compound & symmetry & method & remark & result \\
\hline
a-Ni$_{62}$Si$_{38}$ & - & ML-r2SCAN & a learned potential made the glass & mass density ρ$_m$ 7.00 g/cm³ \\
Ta2Fe4GaAl & P4/mmm & ML-r2SCAN & - & K$_0$ 243 GPa \\
melt-quenched amorphous 56.2In$_2$O$_3$·23.4SnO$_2$·20.3ZnO & - & ML-r2SCAN+rVV10 & a learned potential made the glass & E 110 GPa \\
tetragonal Rb$_2$NaCl$_4$·2H$_2$O & P4$_2$/mnm & ML-HSE06 & - & ε$_{inf}$ 2.31 \\